# ML estimates for materials that may not exist

Compound  Functional  Remark  Electron barrier [eV]
Ti2Cu3/6H-SiC(0001) Schottky contact  ML-r2SCAN with HSE06 band edges  this method failed a lab check  0.95
Ni5Ga3/AlN(10-10) Schottky contact  ML-r2SCAN with HSE06 band edges  this method failed a lab check  2.87
MoAl5/SiGe(001) Schottky contact  ML-r2SCAN with HSE06 band edges  this method failed a lab check  0.63
OsO2/BP(001) Schottky contact  ML-r2SCAN with HSE06 band edges  this method failed a lab check  1.16
VB/ZnO(10-10) Schottky contact  ML-r2SCAN with HSE06 band edges  this method failed a lab check  -0.11
InP3/ZnO(10-10) Schottky contact  ML-r2SCAN with HSE06 band edges  this method failed a lab check  -0.04
Ti2N/6H-SiC(0001) Schottky contact  ML-r2SCAN with HSE06 band edges  this method failed a lab check  1.07
CrSi/6H-SiC(0001) Schottky contact  ML-r2SCAN with HSE06 band edges  this method failed a lab check  1.07
Nb2Se3/ZnO(10-10) Schottky contact  ML-r2SCAN with HSE06 band edges  this method failed a lab check  0.12
TaSi2/Ge(001) Schottky contact  ML-r2SCAN with HSE06 band edges  this method failed a lab check  0.57
HfMo2/AlGaN2(10-10) Schottky contact  ML-r2SCAN with HSE06 band edges  this method failed a lab check  1.61
Rh2Sb/6H-SiC(0001) Schottky contact  ML-r2SCAN with HSE06 band edges  this method failed a lab check  1.14
CaAg/Si(111) Schottky contact  ML-r2SCAN with HSE06 band edges  this method failed a lab check  0.43
Ag3Sb/c-BN(001) Schottky contact  ML-r2SCAN with HSE06 band edges  this method failed a lab check  3.40
Sc2Pt/AlSb(001) Schottky contact  ML-r2SCAN with HSE06 band edges  this method failed a lab check  0.72
YGa on diamond(110)  ML-r2SCAN with HSE06 band edges  this method failed a lab check  4.18